Estimates, from a fitted model

Columns: ML-estimated band gap [eV]; ML-estimated formation enthalpy [eV/atom]; ML-estimated melting point T_m [kelvins]; ML-estimated Debye temperature Θ_D [K]; ML-estimated volume per atom [Å^3]
I$\bar{4}$2m CdAg$_{2}$GeSe$_{4}$ | 1.3 -0.35 1100 180 26
BaTe$_{9}$O$_{2}$Br$_{6}$ | 1.5 -0.70 660 140 32
ZrSi$_{0.95}$Ge$_{0.05}$O$_{4}$ | 7.0 -3.49 2100 710 10.8
Yb$_{2}$NiS$_{4}$ | 1.2 -1.63 1600 270 19.8
K$_{2.7}$Li$_{0.3}$Ga$_{3}$Ge$_{7}$S$_{20}$ | 3.2 -0.80 1000 250 24
In$_{0.15}$Ga$_{1.85}$O$_{3}$ | 4.7 -2.22 1900 530 10.7
Rb$_{1.6}$Cs$_{0.4}$Ga$_{2}$Se$_{5}$ | 2.2 -1.02 940 160 31
Sr$_{5}$Yb$_{6}$Mo$_{2}$O$_{20}$ | 3.6 -3.31 2200 410 13.9